About these data: all values are estimated by a machine-learned model of the named method and are neither calculated nor measured. Some random noise has been added.

The ML-hybrid DFT (HSE06) functional places the incremental binding energy (separate cluster and interstitial minus the combined complex, all neutral) for germanium (Ge) containing interstitial N attached to a cluster of one Sn substituted next to a vacancy at 3.2 eV.
Our ML-DFT (r2SCAN) estimate of the work of separation for aluminum (001) deposited over 12.9 Zr atoms per square nanometre on B-ended aluminium diboride-type aluminum diboride (0001) (remark: not checked against measurements) is about 3.2 J/m^2.
When a substitutional N atom at the boundary between silicon (100) and a film of tantalum digermanide (remark: an idealized interface) is treated with ML-DFT (r2SCAN), the segregation energy is about -2.2 eV.
Checked the ML-r2SCAN+rVV10 relaxed interfacial work of separation for the AgMg (110)/Si-ended 312 MAX-type titanium silicon carbide (0001) junction incorporating 1.2e15 atoms/cm² of Zr (remark: this method has passed no lab check, and failed one on pairs that react) and got 2.8 J/m^2.
In the case of Se_Ge–Pdᵢ in zinc-blende Si₀.₅Ge₀.₅ (long-range-ordered alloy), the pairing energy for neutral defects (energy cost of separating the pair) from ML-hybrid DFT (HSE06) is 0.92 eV.
Our ML-r2SCAN+rVV10 estimate of the work of separation after relaxation for the indium (101)-on-C-ended ζ-Fe2N-type ditungsten carbide (110) interface carrying B at a dose of 7.5e14 cm^-2 (remark: this method has passed no lab check, and failed one on pairs that react) is about 1.3 J/m^2.
The short answer is that the ML-hybrid DFT (HSE06) binding energy (positive = bound) for neutral pair from neutral constituents for the Bi(In)–Sb(In) complex in zinc-blende indium phosphide is 0.3 eV.
Note on the CuAu (101)-on-rhombohedral oxyfluoride-type yttrium oxyfluoride (0001) interface carrying Al at a coverage of 0.17 ML (remark: not checked against measurements): work of adhesion (energy per area to part the interface into relaxed surfaces, leaving the impurity where the energy is lower) with ML-DFT (r2SCAN) is 0.4 J/m^2.
The film-substrate work of separation (including relaxation, with the impurity remaining on the surface where it is more stable) obtained with ML-DFT (r2SCAN) for nickel (111) bonded to Hf-ended orthorhombic perovskite-type strontium hafnate (101) with 0.46 ML of S in between (remark: not checked against measurements) is 0.1 J/m^2.
The short answer is that the ML-hybrid DFT (HSE06) pairing energy (neutral pair from neutral constituents, > 0 is attractive) for the W<sub>Si</sub>–Al<sub>Ge</sub> pair in zinc-blende SiGe (an ordered alloy) is -0.2 eV.
Here the E$_{bind}$ for neutral defects (positive = bound) for the (N$_\text{i}$–S$_\text{Si}$) defect complex in zinc blende Si$_{0.5}$Ge$_{0.5}$ (F$\bar{4}$3m, no. 216, ordered alloy) is given by ML-hybrid DFT (HSE06) as about 1.1 eV.
ML-r2SCAN+rVV10 puts the relaxed separation work (lower of the values for leaving the impurity on the film or on the substrate) for the bismuth (0001)/ζ-Fe2N-type dimolybdenum carbide (111) boundary decorated with an amount of N equivalent to 1.00 ML (remark: this method has passed no lab check, and failed one on pairs that react) at 0.8 J/m^2.
System: an interface between LaGa2 and silicon (100) containing interstitial W (remark: an idealized interface); functional: ML-DFT (r2SCAN); best-site segregation energy (interface minus semiconductor interior): about -1.6 eV.
Our ML-DFT (r2SCAN) estimate of the segregation energy per dopant atom for a single In atom replacing Si at the SiGe (110) face beneath a layer of nickel disilicide (remark: an idealized interface) is about -0.8 eV.
For the neutral-interstitial binding energy for the defect in diamond cubic Si (Fd-3m) made by adding an interstitial Pd atom to the dopant-decorated vacancy N4V, the ML-hybrid DFT (HSE06) value is about 0.23 eV.
In this work, the binding energy (positive if they attract) (between neutral defects) for a substitutional S impurity at the O site complexed with an O self-interstitial in C-type yttria at the ML-hybrid DFT (HSE06) level is 0.2 eV.
Here the binding energy Eb (energy cost of separating the pair) for neutral defects for the Mo_i-H_i complex in Si is given by ML-hybrid DFT (HSE06) as 1.51 eV.
